Estimates for ideal, clean interfaces

{"formula": "Pm-3m RuAl(100) on Pm-3m TaIr3(100)", "xc": "surrogate r2SCAN+rVV10", "work of separation [J/m²]": 6.32}
{"formula": "CoPt (001) grown on Cu15Si4 (100)", "xc": "surrogate r2SCAN+rVV10", "work of separation [J/m²]": 4.19}
{"formula": "ThTe (110) grown on CaSe (100)", "xc": "surrogate r2SCAN+rVV10", "remark": "this method failed a lab check: work of separation", "work of separation [J/m²]": 0.64}
{"formula": "R-3m Bi4Se3(0001) on R-3m Bi2Te3(0001)", "xc": "surrogate r2SCAN+rVV10", "remark": "this method failed a lab check: work of separation", "work of separation [J/m²]": 0.41}
{"formula": "FePd (001) grown on cubic GeTe (110)", "xc": "surrogate r2SCAN+rVV10", "remark": "this method failed a lab check: work of separation", "work of separation [J/m²]": 1.89}
{"formula": "TiO (201) grown on Co2MnSi (110)", "xc": "surrogate r2SCAN+rVV10", "work of separation [J/m²]": 2.89}
{"formula": "NbAs (001) grown on Ca2ZnN2 (110)", "xc": "surrogate r2SCAN+rVV10", "remark": "this method failed a lab check: work of separation", "work of separation [J/m²]": 3}
{"formula": "P63/mmc C(0001) on P-62m CaAgAs(10-10)", "xc": "surrogate r2SCAN+rVV10", "remark": "this method failed a lab check: work of separation", "work of separation [J/m²]": 0.47}
{"formula": "NdCd (110) grown on Ru2Si (001)", "xc": "surrogate r2SCAN+rVV10", "work of separation [J/m²]": 3.49}
{"formula": "Pt3Te4 (0001) grown on ZnAl2S4 (110)", "xc": "surrogate r2SCAN+rVV10", "remark": "this method failed a lab check: work of separation", "work of separation [J/m²]": 0.26}
{"formula": "Cu (110) grown on YB12 (110)", "xc": "surrogate r2SCAN+rVV10", "work of separation [J/m²]": 3.29}
{"formula": "MgCu2 (100) grown on BaCl2 (100)", "xc": "surrogate r2SCAN+rVV10", "remark": "this method failed a lab check: work of separation", "work of separation [J/m²]": 0.59}
{"formula": "Fm-3m PbS(111) on R-3 SbI3(0001)", "xc": "surrogate r2SCAN+rVV10", "work of separation [J/m²]": 0.26}
{"formula": "YAg (100) grown on WC (11-20)", "xc": "surrogate r2SCAN+rVV10", "work of separation [J/m²]": 3.81}
{"formula": "Ti6O (0001) grown on YIr2 (111)", "xc": "surrogate r2SCAN+rVV10", "work of separation [J/m²]": 4.33}
{"formula": "CsH (110) grown on ErAuSn (110)", "xc": "surrogate r2SCAN+rVV10", "work of separation [J/m²]": 1.17}